{"compound": "C12H12MoCl2Ru2O2", "space_group": "P-1, no. 2", "system": "H vacancy (V_H)", "method": "ML-r²SCAN+rVV10 with HSE06 band edges", "remark": "further charges may be stable", "(+/0) donor level above the valence band [eV]": 0.72}